Read every value below as a machine-learned estimate of what the stated method would give, not as a calculation or measurement. Some random noise has been added.

This section concerns the Bi(0001)/N-ended tungsten carbide-type TaN(10-12) junction incorporating 1.1e15 Cl atoms per square centimetre (remark: this method has passed no lab check, and failed one on pairs that react), whose relaxed adhesion energy (work per area to split the interface, minimized over which surface keeps the impurity) in ML-estimated r2SCAN+rVV10 is about 1.0 J/m2.
Result for Au(001) on SnO2(100) (rutile structure) with 9.9 atoms of S per square nanometre trapped beneath the film (remark: not checked against measurements), ML-estimated r2SCAN level, relaxed work of separation (impurity left on the energetically preferred surface): 0.08 J/m².
Note on the Al(111)/Zr-ended aluminium diboride-type ZrB2(0001) junction incorporating 0.44 ML of Mg (remark: this method has passed no lab check, and failed one on pairs that react): work of separation after relaxation with ML-estimated r2SCAN+rVV10 is about 2.63 J/m².
Entry for Ru(0001) on Ni2B(101) (CuAl2 structure) with N impurities at 3.9e14 cm⁻² trapped beneath the film (remark: this method has passed no lab check, and failed one on pairs that react): ML-estimated r2SCAN+rVV10 relaxed work of separation = about 3.96 J/m2.
If ML-estimated r2SCAN+rVV10 is used for a layer of Cr(110) on a substrate of HfO2(111) (baddeleyite structure) with Mn at 12.3 atoms per nm² sandwiched between them (remark: this method failed a lab check: a work of adhesion's change between two substrates), the resulting interfacial work of separation is 2.06 J/m².
Within the ML-estimated r2SCAN approximation, the work of adhesion (energy per area to part the interface into relaxed surfaces, leaving the impurity where the energy is lower) for the TiN(001)/zinc blende-type SiC(110) interface with 7.5 atoms/nm² of Zr (remark: not checked against measurements) takes the value 2.10 J/m².
ML-estimated r2SCAN predicts the relaxed interfacial work of separation for Ru(0001) on Nb2O5(111) (B-type pentoxide structure) with 4.0e14 P atoms per square centimetre where the two meet (remark: not checked against measurements) to be 0.2 J/m².
At the ML-estimated r2SCAN+rVV10 level, the relaxed separation work for a layer of Mo(110) on a substrate of V-ended A15-type V3Si(001) with O at a coverage of 1/2 ML sandwiched between them (remark: this method has passed no lab check, and failed one on pairs that react) is 2.7 J/m².
Turning to Al(001) deposited over 6.6 atoms/nm² of B on HfSi2(111) (C49 structure) (remark: not checked against measurements), the ML-estimated r2SCAN work of separation (relaxed separated slabs minus the joined interface, per unit area, with the impurity on its preferred side) amounts to 2.0 J/m2.
The relaxed work of adhesion for the Na(110)/ruthenium diboride-type OsB2(110) stack with 3.6e14 atoms/cm² of N between the layers (remark: not checked against measurements), according to ML-estimated r2SCAN, is about 1.8 J/m².
Modelling the Ru(0001)-on-rock salt-type ZrC(110) interface carrying 6.4e14 F atoms per square centimetre (remark: this method has passed no lab check, and failed one on pairs that react) with ML-estimated r2SCAN+rVV10, one finds that the relaxed work of separation (cost per unit area of detaching the film, with the impurity on the more favourable face) is about 1.37 J/m².
